Properties predicted by machine learning for real and hypothetical materials

Formula & Space group & Case & Method & Remark & Result \\
\hline
RhBa$_4$O & Cmcm & - & ML-r2SCAN & - & formation energy -0.99 eV/atom \\
Ca2MnVO4 & P2/m & - & ML-r2SCANh & - & static dielectric constant 13.9 \\
CaP$_2$O$_6$ & P-31m & - & ML-PBE0 & without LO-TO splitting & highest zone-center phonon 968 cm-1 \\
AuPdBa$_4$ & C2/c & - & ML-r2SCAN+rVV10 & - & bulk modulus 15.6 GPa \\
CsAl2Bi & Fm-3m & - & ML-r2SCAN+rVV10 & - & bulk modulus 30.8 GPa \\
amorphous Sn$_{18.1}$Y$_{8.5}$In$_{6.6}$Na$_{5.4}$O$_{61.5}$ & - & - & ML-r2SCAN+rVV10 & a learned potential made the glass & density 5.95 g/cm³ \\
V3Ir & Pm-3n & - & ML-r2SCAN & - & resistivity at 300 K 19.0 μΩ cm \\
Ga$_2$Ta & I4$_1$/amd & - & ML-r2SCAN & - & bulk modulus 150 GPa \\
TaOBr$_2$ & C2/m & substitutional N on the O site (NO) & ML-DD-RSH-CAM & further charges may be stable & transition level above valence band (0/-1) 1.48 eV \\
VKO$_3$ & Pnma & - & ML-HSE06, on the structure from r2SCAN+U & - & electronic permittivity 2.87 \\
Hg$_2$Cu$_2$Y$_3$Sb$_4$ & P-3m1 & - & ML-HSE06 & - & estimated band gap 0.00 eV \\
bcc Nb & - & dilute Fe impurity & ML-r2SCAN & - & heat of solution from its element 0.38 eV \\